{"formula": "N-terminated diamond(100) contacted by YAu", "xc": "ML-DFT (r2SCAN)", "interfacial energy [J m⁻²]": 1.3}
{"formula": "AlGaN2(0001) contacted by AuPb2", "xc": "ML-DFT (r2SCAN)", "interfacial energy [J m⁻²]": 1.5}